ML-RPBE gives the (01-12) facet of Mo3OS3 (R-3, rhombohedral) a CO adsorption energy using the revised PBE functional of Hammer, Hansen and Nørskov of -0.98 eV.

ML-r2SCAN+rVV10 gives S4GeAs3 (Cmmm, orthorhombic) an E_f of -0.07 eV atom⁻¹.

ML-r2SCAN predicts that AlH2P3O10 (P2_1/c, monoclinic) has a hole effective mass of 9.7 m₀.

ML-HSE06 predicts that Pb2US4I (C2/m, monoclinic) has an estimated band gap of 1.92 eV.

ML-r2SCAN and PBEsol+U gives Ca6Co(CBr2)2Br3 (P2_12_12, orthorhombic) an electronic contribution to the dielectric constant of 4.51.

ML-r2SCAN+rVV10 predicts that YPO4(100) covered by Ta(110) (remark: this method failed a lab check) has an ideal work of separation (W_sep) of 1.12 J/m².

ML-r2SCAN with HSE06 band edges predicts that H_i in GeO2 (P4_2/mnm, tetragonal) (remark: further charges may be stable) has a (+1/0) charge transition level above the VBM of 3.71 eV.

ML-r2SCAN+rVV10 predicts that MgZnNiPtS4 (Pc, monoclinic) has a modulus of rigidity of 25.7 GPa.

ML-r2SCAN gives iron dissolved at low concentration in fcc In a ΔH_sol (elemental solute reference) of 1.39 eV.

ML-r2SCAN and r2SCAN+rVV10 predicts that ordered Mg0.25Cd0.75Te (P-43m, cubic) has an electronic contribution to the dielectric constant of 6.71.

ML-r2SCAN+D3 gives melt-quenched amorphous GaAlSbSeS (atomic ratio Ga:Al:Sb:Se:S = 20:19:10:18:33) (remark: a learned potential made the glass) a per-atom formation energy of -0.78 eV atom⁻¹.

ML-HSE06 + spin-orbit coupling gives InxGa1−xP (x = 0.1875)/In0.5Al0.1875Ga0.3125P, pseudomorphic on GaAs(001) (remark: this method failed a lab check) a conduction band offset Ec(In0.5Al0.1875Ga0.3125P) − Ec(In0.1875Ga0.8125P) of 0.08 eV.